Properties predicted by machine learning (not first-principles results)

We ran ML-DFT-r2SCAN on Y2O2(SeO4) [Ccce] and found that its total infrared intensity is 5877 km/mol. We ran ML-DFT-r2SCAN on BaMgB2O5 [P21/c] and found that its total infrared intensity is 6870 km/mol. When palladium technetium fluoride (PdTcF$_6$) [R$\bar{3}$] is calculated with ML-r2SCAN+U and HSE06, the total infrared intensity is 2934 km/mol. We ran ML-r2SCAN+U and HSE06 on thallium sodium iron oxide (Tl$_4$Na$_2$Fe$_2$O$_5$) [C2/m] and found that its total infrared intensity is 7051 km/mol. We ran ML-DFT-r2SCAN on K$_4$TeBr$_2$ [I4/mmm] and found that its total infrared intensity is 514 km/mol. We ran ML-DFT-r2SCAN on Cd3MgTa2O9 [P-3m1] and found that its total infrared intensity is 16749 km/mol. When strontium magnesium fluoride (SrMgF$_4$) [Cmc2$_1$] is calculated with ML-DFT-r2SCAN, the total infrared intensity is 1451 km/mol. We ran ML-DFT-r2SCAN on Sn$_2$Ca$_9$P$_6$SeN$_{18}$ [C2] and found that its total infrared intensity is 33091 km/mol. We ran ML-DFT-r2SCAN on CuLiSi$_2$P$_8$N$_8$ [Cm] and found that its total infrared intensity is 14368 km/mol. We ran ML-r2SCAN+rVV10 and r2SCAN on cesium rubidium molybdenum selenide (CsRbMoSe$_4$) [P2$_1$/m] and found that its total infrared intensity is 584 km/mol. When cerium thorium sulfide (CeThS$_4$) [P4/mmm] is calculated with ML-r2SCAN+rVV10 and r2SCAN, the total infrared intensity is 4635 km/mol. When magnesium mercury oxide (MgHgO$_2$) [Cm] is calculated with ML-DFT-r2SCAN, the total infrared intensity is 1916 km/mol. We ran ML-r2SCAN+U and HSE06 on Mo$_2$SnCoCa$_4$O$_{12}$ [P2$_1$] and found that its total infrared intensity is 21081 km/mol. When As2O5 [C2] is calculated with ML-DFT-r2SCAN, the total infrared intensity is 5032 km/mol. We ran ML-DFT-r2SCAN on Sr$_3$IrC$_3$N$_3$ [P6$_3$/m] and found that its total infrared intensity is 10747 km/mol. We ran ML-r2SCAN+U and HSE06 on BaMo$_2$As$_4$O$_{14}$ [C2/c] and found that its total infrared intensity is 17144 km/mol. When AgFeS$_2$O$_8$ [C2/m] is calculated with ML-r2SCAN+U and HSE06, the total infrared intensity is 10924 km/mol. When NaMnO2 [Pmmn] is calculated with ML-r2SCAN+U and HSE06, the total infrared intensity is 2531 km/mol. When Na$_3$POS$_3$ [Cmc2$_1$] is calculated with ML-DFT-r2SCAN, the total infrared intensity is 2728 km/mol. We ran ML-DFT-r2SCAN on CsKHo2SiGeO8 [Pnma] and found that its total infrared intensity is 8225 km/mol. We ran ML-DFT-r2SCAN on RaP$_2$O$_6$ [P2$_1$2$_1$2$_1$] and found that its total infrared intensity is 5925 km/mol. When P$_6$H$_{36}$Br$_2$N$_{21}$Cl [Fdd2] is calculated with ML-DFT-r2SCAN, the total infrared intensity is 27014 km/mol. When thallium plutonium fluoride (TlPuF$_6$) [Fm$\bar{3}$m] is calculated with ML-DFT-r2SCAN, the total infrared intensity is 2446 km/mol. We ran ML-DFT-r2SCAN on scandium aluminum rhodium oxide (Sc$_2$Al$_5$Rh$_3$O$_{15}$) [C2/m] and found that its total infrared intensity is 19805 km/mol.